barium oxide [Fm-3m] by ML-r²SCAN → average linear thermal expansion coefficient at room temperature 16 ×10⁻⁶ K⁻¹
LiP4Se8 [R3m] by ML-r2SCAN+rVV10 → predicted band-gap energy 0.0 eV
SrSn2Te3 [P-3m1] by ML-r2SCAN+rVV10 → shear modulus μ 26 GPa
Al3Bi4Ga3Na6Sb4 [Pc], S at the Sb position (S_Sb) by ML-r2SCAN+rVV10 with HSE06 band edges (remark: further charges may be stable) → E(0/-1) - E_VBM 0.6 eV
GaKSb4 [Pnma] by ML-evGW0 → predicted band-gap energy 0.9 eV
P63/mmc Ti2InN(0001) on Fm-3m Cs2ZrCl6(100) by ML-r2SCAN+rVV10 (remark: this method failed a lab check) → work of separation W_sep 0.3 J/m^2
ZnTe(110)/La2SiO5(100) junction by ML-r2SCAN+rVV10 (remark: this method failed a lab check) → work of separation W_sep 0.6 J/m^2
HfS2(0001)/YCuS2(001) heterointerface by ML-r2SCAN+rVV10 with HSE06 band edges → barrier height for holes going from HfS2 to YCuS2 -0.6 eV